compound; symmetry; system; theory; remark; result
AlCuCaSi₂; I4̄m2, tetragonal; -; ML-r²SCAN; -; lowest volume plasmon energy Ep 15 eV
Ir₂V₅; C2/m, monoclinic; -; ML-r²SCAN; -; highest spin moment in any atom-centred sphere 0.5 Bohr magnetons
Al₂RuFe₃; C2/m, monoclinic; -; ML-r²SCAN; -; E(lowest non-FM order) − E(FM) 7 meV per magnetic atom
a-B₂O₃–SiO₂ (94.2 mol% B₂O₃, 5.8 mol% SiO₂); -; -; ML-r2SCAN+rVV10; a learned potential made the glass; average coordination number of the cations 3.4
amorphous Si34Se44Te22; -; -; ML-r2SCAN+rVV10; a learned potential made the glass; mean nearest-neighbour bond distance 2.37 Å
Fe₂UNa₂Br₅O₄; Pm, monoclinic; -; ML-r2SCAN+U; -; μ_0M_s 0.00 T
LiAcTe2; R-3m; -; ML-r2SCAN+rVV10 shifted to the HSE06 gap; -; optical anisotropy Δn (589 nm) 0.13
Sr3Au2Zn2Sb4; P-3m1; -; ML-r2SCAN+rVV10; -; energy width ΔE of the hyperbolic window 0.00 eV
Ni₃CuCd₂Fr₂O₁₂; P1, triclinic; -; ML-r²SCAN; -; energy difference from the first conduction band to the next with the same spin 0.1 eV
Cmc21 WP2(010) on Pnma LaScO3(001), fit 2; -; -; ML-r2SCAN+rVV10; -; shortest nearest-neighbour distance across the interface 1.6 Å
Bi2Al4O9; Pbam; (100) surface; ML-r²SCAN; -; predicted Eg,surf 2.7 eV
Sb₂O₂Se; I4/mmm, tetragonal; -; ML-r2SCAN shifted to the HSE06 gap; -; n (E ∥ c, λ = 589 nm) 4.1